Neural-network predictions (not simulated directly).

* Cu₆SrY₂ (space group P6/mmm): ML-r2SCAN interband ε2 (5 eV) 3.9
* AgDySi (space group P-62m): ML-r2SCAN interband ε2 (5 eV) 7.8
* CaGa2Ni2 (space group C2/m): ML-r2SCAN interband ε2 (5 eV) 5.9
* Bi₂La (space group P-4m2): ML-r2SCAN interband ε2 (5 eV) 8.1
* Mo₆RhZn (space group I4/mmm): ML-r2SCAN interband ε2 (5 eV) 14
* AgPtSr₂ (space group P2₁/m): ML-r2SCAN interband ε2 (5 eV) 3.3
* Al₈Ca₃Mo (space group Imm2): ML-r2SCAN interband ε2 (5 eV) 6.2
* Al₂CaGe₂Sr₂ (space group Immm): ML-r2SCAN interband ε2 (5 eV) 6.1
* AsGeV (space group P4/nmm): ML-r2SCAN interband ε2 (5 eV) 17
* CuMg₂Ru₅Si₂ (space group R-3m): ML-r2SCAN interband ε2 (5 eV) 7.0
* PtYZr (space group Pnma): ML-r2SCAN interband ε2 (5 eV) 10
* Bi₂O₄SeY (space group P4/mmm): ML-r2SCAN interband ε2 (5 eV) 5.1